Estimated by a model fitted to DFT

## β-Si3N4, Ti on the Si sublattice directly beside the Be-on-Si substitution
ML-estimated HSE06 results
remark: shallow levels aren't counted
distance of the 0/-1 level below the conduction band: 5 eV

## zinc-blende SiGe, Ga replacing a Si atom next to O at a Ge site, an ordered alloy
ML-estimated HSE06 results
binding energy of the pair in charge state -1: 0.71 eV

## cuprite Cu2O, single Sn atom replacing Cu and C at a site normally held by Cu side by side
ML-HSE06 results
remark: shallow levels aren't counted
energy of the +1/0 transition above the valence band top: 1.01 eV

## 4H-SiC, Sc at a site normally held by C adjacent to Lu on the Si sublattice
ML-estimated HSE06 results
remark: shallow levels aren't counted
CBM-referenced depth of ε(-1/-2): 0.47 eV

## In2O3, interstitial As atoms with charge +1, bixbyite
estimated r2SCAN results
migration barrier: 1.44 eV

## alpha-SnO (P4/nmm), nearest-neighbour configuration of Ga at a site normally held by Sn and interstitial Cr
ML-estimated HSE06 results
remark: shallow levels aren't counted
thermodynamic +2/+1 level above the valence band: 0.29 eV

## wurtzite GaN, complex of Nb on the Ga site and a Be interstitial
ML-HSE06 results
remark: shallow levels aren't counted
transition level for +2/+1 relative to the VBM: 2.93 eV

## β-Ga2O3 (C2/m), nearest-neighbour configuration of the Cl interstitial and the Mg_Ga substitutional defect
ML-HSE06 results
binding energy (positive if they attract) (Mg_Ga(-1) + Cl_i(+1) → Mg_Ga–Cl_i(0)): 0.93 eV

## anatase TiO2, extra, interstitial Mn atom beside a Fe_i interstitial
ML-estimated HSE06 results
binding energy (positive if they attract) (Fe_i(+2) + Mn_i(+3) → Fe_i–Mn_i(+5)): -0.3 eV

## HfZrO4 (Pc), C on the O site next to substitutional Sb on the Zr sublattice, an ordered alloy
ML-estimated HSE06 results
remark: shallow levels aren't counted
ε(+5/+3) above the valence band maximum: 2.53 eV

## InGaZnO4 (P2/m), As_Ga-Zr_Zn pair, an ordered alloy
ML-predicted HSE06 results
charge-conserving binding energy for As_Ga(0) + Zr_Zn(+2) → As_Ga–Zr_Zn(+2): 0.3 eV

## periclase (MgO), F_O-Y_Mg pair
ML-HSE06 results
energy released by the reaction F_O(+1) + Y_Mg(+1) → F_O–Y_Mg(+2): -0.57 eV

## HfSiO4 (I41/amd), Ga at a site normally held by Si in the first coordination shell of one Y atom in place of a host Hf atom
estimated HSE06 results
binding energy in the neutral charge state: 0.44 eV

## cubic Y2O3 (Ia-3), nearest-neighbour configuration of substitutional Mo on the Y site and the I_O substitutional defect
ML-predicted HSE06 results
remark: shallow levels aren't counted
thermodynamic -1/-2 level above the valence band: 5.1 eV

## Sc2O3, C(O) diffusing via V(O) in the 0 charge state, bixbyite
ML-predicted r2SCAN results
migration barrier: 2.06 eV

## diamond-cubic Ge (Fd-3m), Al_Ge substitution paired with interstitial chromium
ML-estimated HSE06 results
binding energy of the complex formed via Al_Ge(-1) + Cr_i(+2) → Al_Ge–Cr_i(+1): 0.88 eV

## bulk hexagonal BN, interstitial Co with substitutional Ga on the N site as its nearest neighbour
ML-HSE06 results
binding energy when E_F lies at the conduction band's bottom: 2.05 eV

## rhombohedral perovskite LaAlO3, complex of As in place of one Al atom and a Be_i interstitial
ML-predicted HSE06 results
remark: shallow levels aren't counted
+2/0 level below the conduction band minimum: 1.08 eV

## wurtzite AlN, N on Al's site next to a vacancy of Al
estimated HSE06 results
remark: shallow levels aren't counted
energy of the +2/+1 transition above the valence band top: 0.69 eV

## monoclinic ZrO2, one Fe atom in place of a host Zr atom directly beside one Ca atom in place of a host Zr atom
ML-predicted HSE06 results
remark: shallow levels aren't counted
location of ε(-1/-2) above the valence band edge: 1.71 eV

## ZB InP, Hf on In's site next to La on In's site
ML-HSE06 results
Fermi-level-dependent binding energy at the valence band's top: 0.04 eV

## α-quartz SiO2 (P3221), Hf substituting for Si next to Zn on the Si site
ML-estimated HSE06 results
Fermi-level-dependent binding energy at the valence band's top: 0.6 eV

## In0.5Ga0.5As, with In and Ga in alternate (001) planes (the real alloy is mostly random), complex of Zr on the Ga site and Zr replacing a Ga atom
estimated HSE06 results
binding energy with pair and constituents neutral: -0.22 eV

## monoclinic HfO2, single In atom replacing Hf adjacent to O at an interstitial site
surrogate HSE06 results
charge-neutral pair binding energy: 0.9 eV